ML-RPBE gives the (0001) surface of NbBaO3 [R3c] an E_ads of CO (RPBE) of -1.04 eV.

ML-DFT-r2SCAN gives the Lu–Sn antisite pair in cubic Lu₁₂SnO₂₀ [I23, no. 197] (charge: 0) a site-exchange energy for two neighboring atoms of 1.49 eV.